YRhZnSi2 (I-4m2, No. 119) was studied in ML-r2SCAN, where its plasma frequency equals 4.4 eV.
NiHg12Pd3 (P2/m, No. 10) was studied in ML-r2SCAN, where its plasma frequency equals 5.0 eV.
YZr3Sc8Zn8 (Pc, No. 7) was studied in ML-r2SCAN, where its plasma frequency equals 1.9 eV.
Within ML-r2SCAN, Ag2CoF8 (C2/m, No. 12) is found to have a plasma frequency of 1.8 eV.
MgNi6Al3 (P2_1/m, No. 11) was studied in ML-r2SCAN, where its plasma frequency equals 3.8 eV.
Within ML-r2SCAN, Sr11Ca3Rh6Au (Immm, No. 71) is found to have a plasma frequency of 2.1 eV.
Ti2MnNi2Al5 (P4/mbm, No. 127) was studied in ML-r2SCAN, where its plasma frequency equals 2.4 eV.
Within ML-r2SCAN, Mg4AuB2N2 (Cc, No. 9) is found to have a plasma energy in r2SCAN of 3.8 eV.
CaLa3NiPt4 (P1, No. 1) was studied in ML-r2SCAN, where its plasma frequency equals 2.5 eV.
LaPdPtGe (P-3m1) was studied in ML-r2SCAN, where its plasma frequency equals 4.7 eV.
CaCuZnMnSe4 (P3m1, No. 156) was studied in ML-r2SCAN, where its plasma frequency equals 1.6 eV.
ErMg4Pd2 (Cm, No. 8) was studied in ML-r2SCAN, where its plasma frequency equals 4.3 eV.
Within ML-r2SCAN, Hf5Nb5Ge6 (P6_3/mcm, No. 193) is found to have a plasma frequency of 2.3 eV.
Within ML-r2SCAN, from the Fermi surface, Mg4Pt2Ag (R-3m, No. 166) is found to have a mean plasma frequency of 5.7 eV.
Within ML-r2SCAN, Mo2PtC (Pmmm, No. 47) is found to have a plasma frequency of 5.9 eV.
RbCe2P (R-3m, No. 166) was studied in ML-r2SCAN+rVV10, where its plasma frequency equals 1.4 eV.
Ge3POs12 (Pm-3n, No. 223) was studied in ML-r2SCAN, where its plasma frequency equals 4.0 eV.
Within ML-r2SCAN, from the Fermi surface, Zr2Al3 (P4/n, No. 85) is found to have a mean plasma frequency of 3.1 eV.
Within ML-r2SCAN, ordered Ba0.5Ca0.5Ag (Amm2, No. 38) is found to have a plasma frequency of 3.7 eV.
Zr4AlAs (P4/mcc) was studied in ML-r2SCAN, where its plasma frequency equals 3.0 eV.
Ba3Cr2 (I4/mmm) was studied in ML-r2SCAN+rVV10, where its plasma frequency equals 2.0 eV.
Within ML-r2SCAN, LuThFeC4 (C2/m, No. 12) is found to have a plasma frequency of 1.4 eV.
Er2Ir3Si (R-3m, No. 166) was studied in ML-r2SCAN, where its plasma frequency equals 4.4 eV.
Within ML-r2SCAN+rVV10, Li5PTe6 (C2/m) is found to have a plasma frequency of 3.8 eV.